Surrogate-model predictions

HfO2 [Pca21], substitutional magnesium on the hafnium sublattice beside copper replacing a hafnium atom by ML-HSE06 (remark: shallow levels aren't counted) -> transition level above valence band (0/-1) 0.98 eV
alpha-BeO, complex of interstitial K and H at an interstitial site at nearest-neighbour separation by ML-estimated HSE06 -> E_B (neutral) 5.43 eV
cubic Y2O3 [Ia-3], vacancy left by a missing O atom and the Ga-on-O substitution side by side by ML-predicted HSE06 (remark: shallow levels aren't counted) -> thermodynamic charge transition level (+5/+3) from the valence band 2 eV
zinc-blende InP, B on In's site next to Hf on In's site by surrogate HSE06 -> complex binding energy with E_F at the conduction band's bottom -0.01 eV
tetragonal ZrO2, Sn interstitial in the +4 charge state by estimated r2SCAN -> migration barrier 2.28 eV
Hf0.5Zr0.5O2 in hafnia's polar orthorhombic form, with Hf and Zr in alternate (001) planes, W occupying one Hf site paired with the Sr_Hf substitutional defect at nearest-neighbour distance by ML-HSE06 (remark: shallow levels aren't counted) -> transition level above valence band (-4/-5) 5.26 eV
zinc-blende GaP, complex of substitutional copper on the gallium sublattice and tantalum replacing a gallium atom by ML-HSE06 (remark: shallow levels aren't counted) -> E(+1/0) − E_VBM 0.15 eV
β-Ga2O3, Ag_Ga-B_Ga complex by ML-estimated HSE06 -> binding energy (positive if they attract) (Fermi level at mid-gap) 0.46 eV
cubic Sc2O3 [Ia-3], Se substituting for O next to an extra, interstitial Na atom by ML-estimated HSE06 (remark: shallow levels aren't counted) -> +3/+1 level relative to the VBM 1.45 eV
rhombohedral LiTaO3, Sn on interstitial sites, q = +4 by surrogate r2SCAN -> migration barrier 2.86 eV
rutile SnO2 [P42/mnm], 1NN complex of a vacancy on the Sn sublattice with the Cl-on-O substitution by estimated HSE06 -> complex binding energy for total charge -1 3.36 eV
rutile GeO2, N interstitial [+2] by surrogate r2SCAN -> energy barrier for diffusion (excluding formation) 1.27 eV
zinc-blende AlAs [F-43m], N on As's site next to Te on As's site by surrogate HSE06 (remark: shallow levels aren't counted) -> (+1/-1) level measured from the valence band maximum 2.09 eV
cuprite Cu2O, Y on Cu's site next to interstitial Mn by ML-estimated HSE06 (remark: shallow levels aren't counted) -> +3/+2 thermodynamic level (from VBM) 0.31 eV
diamond cubic Si [Fd-3m], complex of interstitial H and an interstitial Ni atom at nearest-neighbour separation by estimated HSE06 (remark: shallow levels aren't counted) -> (+1/-1) level measured from the valence band maximum 0.63 eV
α-Al2O3, single Cl interstitial and C substituting for O on neighbouring sites by surrogate HSE06 (remark: shallow levels aren't counted) -> distance of the +7/+5 level below the conduction band 7.89 eV